Surrogate-model predictions

HfB2(11-20)/PdGe(111) interface; ML-r²SCAN+rVV10; ideal work of separation: 3.33 J/m²
LaBi(100)/BaSiF6(11-20) interface; ML-r²SCAN+rVV10 (remark: this method failed a lab check: work of separation); ideal work of separation: 0.42 J/m²
K2HgO2(001)/hexagonal GaN(10-10) interface; ML-r²SCAN+rVV10; ideal work of separation: 0.44 J/m²
FeAl6(100)/Ir(110) interface; ML-r²SCAN+rVV10; ideal work of separation: 5.45 J/m²
Mg(0001)/CaSO4(001) interface; ML-r²SCAN+rVV10 (remark: this method failed a lab check: work of separation); ideal work of separation: 0.35 J/m²
Co2MnSi(111)/PdGe(111) interface; ML-r²SCAN+rVV10; ideal work of separation: 3.69 J/m²
WSi2(110)/Ga2Te5(100) interface; ML-r²SCAN+rVV10 (remark: this method failed a lab check: work of separation); ideal work of separation: 1.49 J/m²
Zr5Ge3(10-10)/OsAl2(001) interface; ML-r²SCAN+rVV10 (remark: this method failed a lab check: work of separation); ideal work of separation: 3.53 J/m²
LaSn3(100)/ScPd3(100) interface; ML-r²SCAN+rVV10; ideal work of separation: 3.05 J/m²
Pnma FeB(001) on Pnma Ru2Si(010); ML-r²SCAN+rVV10; ideal work of separation: 3.88 J/m²
R-3 BaSnF6(11-20) on Fm-3m NaCl(110); ML-r²SCAN+rVV10; ideal work of separation: 0.34 J/m²
Cs2Se3(110)/BaPdS2(010) interface; ML-r²SCAN+rVV10; ideal work of separation: 0.44 J/m²
SrHg(110)/SrMg2As2(0001) interface; ML-r²SCAN+rVV10 (remark: this method failed a lab check: work of separation); ideal work of separation: 0.94 J/m²
ThN(100)/Na(110) interface; ML-r²SCAN+rVV10; ideal work of separation: 0.54 J/m²
R-3m Pt3Te4(0001) on I222 Ag2BaSnSe4(010); ML-r²SCAN+rVV10 (remark: this method failed a lab check: work of separation); ideal work of separation: 0.32 J/m²
Co3O4(111)/monoclinic Al2O3(100) interface; ML-r²SCAN+rVV10; ideal work of separation: 0.85 J/m²
In(101)/TbHg(111) interface; ML-r²SCAN+rVV10; ideal work of separation: 2.01 J/m²
P63/mmc ScTe(10-10) on Cmcm ScSi(010); ML-r²SCAN+rVV10; ideal work of separation: 0.72 J/m²
Zr(0001)/CuAl2(211) interface; ML-r²SCAN+rVV10; ideal work of separation: 3.45 J/m²
Pd2Si(11−21) (Fe2P structure) with an AgMg(110) overlayer; ML-r²SCAN+rVV10 (remark: this method has passed no lab check, and failed one on pairs that react); ideal work of separation: 2.35 J/m²
PbWO4(001) (scheelite structure) with an Al3Sc(111) overlayer; ML-r²SCAN+rVV10 (remark: this method failed a lab check: a work of adhesion's change between two substrates); ideal work of separation: 1.09 J/m²
Pbcn Mo2C(101) on Pnma Rb2ZnCl4(001); ML-r²SCAN+rVV10 (remark: this method failed a lab check: work of separation); ideal work of separation: 0.76 J/m²
Ni2In3(01-11)/tetragonal YSi2(103) interface; ML-r²SCAN+rVV10; ideal work of separation: 1.71 J/m²
Cr5B3(001)/BaTe3(001) interface; ML-r²SCAN+rVV10 (remark: this method failed a lab check: work of separation); ideal work of separation: 2.8 J/m²